# ML estimates

ML-r²SCAN gives FrScO2(110) (space group Pna21) an ionization potential of 3.35 eV.

ML-r²SCAN predicts that C8H16CuIN2 (space group C2221) (at 300 K) has a κ_lat without phonon-isotope scattering of 0.99 W/(m·K).

ML-r²SCAN gives Zr2MnGa8 (space group P4/mmm) a shear elastic modulus of 48.7 GPa.

ML-r²SCAN predicts that the (0001) surface of PuCu2Si2 (space group P-3m1) has an electron work function of 4.08 eV.

ML-HSE06 gives a S vacancy defect (Vac_S) in SnS3 (space group P-421m) (remark: further charges may be stable) a charge-state transition level (0/+) referenced to the VBM of 0.49 eV.

ML-r2SCAN with HSE06 band edges predicts that PdTe on a diamond (110) substrate (remark: this method failed a lab check) has an n-type Schottky barrier of 3.88 eV.

ML-r2SCAN+U gives Ba2MnCr2CdCl14(110) (space group P21/c) an ionization potential of 6.95 eV.

ML-HSE06 predicts that Cu3AlO6 (space group Pmma) has a predicted bandgap of 1.47 eV.

ML-r2SCAN+rVV10 gives Sr8Sb4OF2(103) (space group I4/mmm) a γ_surf of 0.79 J/m².

ML-r²SCAN predicts that Ru2SiO6 (space group P42/mnm) (remark: without LO-TO splitting) has a highest phonon wavenumber at q = 0 (without LO–TO splitting) of 812 cm⁻¹.

ML-PBE0 gives Ca2BNbSi2Te10 (space group P-1) a static dielectric constant ε_0 of 15.4.

ML-r2SCAN+U+rVV10 gives MgGaMoO4 (space group Imma) (at T = 300 K) a κ_lat without phonon-isotope scattering of 36 W/(m·K).

ML-HSE06 gives InAlSe3(010) (space group Cc) (from the bulk band edges) an ionization potential of 6.25 eV.

ML-RPBE gives K3NaNp4S8(100) (space group P-1) an adsorption energy of CO calculated with the RPBE functional of -0.35 eV.

an ML model of a dielectric-dependent hybrid + SOC predicts that β-AlGaO3/β-Al0.75In0.25GaO3 on β-Al0.75Ga1.25O3(010) (remark: this method failed a lab check) has a ΔE_c (β-Al0.75In0.25GaO3 relative to β-AlGaO3) of -0.65 eV.

ML-r2SCAN+rVV10 with HSE06 band edges gives orthorhombic Ba2ZnBi2 (010) with a trigonal PtSe2 (0001) overlayer (remark: this method failed a lab check) an n-type Schottky barrier of 0.41 eV.

ML-r2SCAN+rVV10 with HSE06 band edges gives cubic Xe (100) with a TiO2 (110) (P42/mnm) overlayer a ΔE_v (TiO2 relative to Xe) of -0.14 eV.

ML-PBEsol gives V7Cr21CoCu3 (space group P-3m1) a bulk modulus B_0 of 254 GPa.

ML-HSE06 predicts that CoPtF6(01-12) (space group R-3) (from the bulk band edges) has an ionization potential of 9.30 eV.

ML-r2SCAN with HSE06 band edges gives interstitial S (S_i) in Ba3V2S8 (space group R-3m) (remark: further charges may be stable) a charge-state transition level (-/0) referenced to the VBM of 1.92 eV.

ML-r2SCAN+rVV10 with HSE06 band edges predicts that loellingite FeAs2 (010) with a cubic ZnS (110) overlayer has a ΔE_v (ZnS relative to FeAs2) of -0.87 eV.

ML-r2SCAN+rVV10 gives the 1L WSi2N4/Td-WTe2 interface a work of adhesion W_adh for rigid separation of 0.27 J/m².

an ML model of an optimally tuned hybrid with spin-orbit coupling gives Zn3Al6SiP4Se8 (space group P2) a predicted bandgap of 3.06 eV.

ML-r²SCAN gives SrMgPt2Al (space group I-4m2) a shear elastic modulus of 32.2 GPa.